Estimates for ideal, clean interfaces

| crystal | method | remark | work of separation per unit area [J m⁻²] |
|---|---|---|---|
| YAg (110)/DyH2 (110) stack | ML-predicted r2SCAN+rVV10 | - | 1.8 |
| Nb5Ge3 (101)/ZnO (11-20) stack | ML-predicted r2SCAN+rVV10 | this method failed a lab check: work of separation | 2.37 |
| P21/m Pt6Si5(001) on Pm-3m VTc(111) | ML-predicted r2SCAN+rVV10 | - | 5.01 |
| Hf3Te2 (001)/4H SiC (10-10) stack | ML-predicted r2SCAN+rVV10 | this method failed a lab check: work of separation | 0.48 |